Estimates from a network trained on simulations for real and hypothetical materials (not calculations).

orthorhombic Mn8V6Si4P5 in Pmmm
functional: ML-DFT (r2SCAN)
predicted band gap: 0.00 eV

Ba4SrCaV4O16 in R-3m
functional: ML-DFT (r2SCAN)
mean electron effective mass: 4.0 m_e

Mg0.125Zn0.875O/In0.125Al0.875N on GaN(0001)
functional: ML-HSE06 + SOC
remark: this method failed a lab check
electron barrier from the first layer into the second: 0.85 eV

Ce3Hg2As6 in P-1
functional: ML-DFT (r2SCAN)
formation energy: -0.89 eV/atom

CdTi on amorphous HfSiO4
functional: ML-DFT (r2SCAN)
remark: a learned potential made the glass
unrelaxed work of separation: 0.94 J/m²

orthorhombic Fe4Ir3Al in Pmmm, (010)-oriented surface
functional: ML-DFT (r2SCAN)
surface energy: 2.40 J/m2

cubic Au3Ge7 in Pm-3
functional: ML-DFT (r2SCAN)
phonon-limited resistivity at 300 K: 65 μΩ cm

glassy (MgO)0.85(GeO2)0.08(BaO)0.07
functional: ML-r2SCAN with HSE06's shift
remark: a learned potential made the glass; this method failed a lab check
predicted Tauc gap: 4.25 eV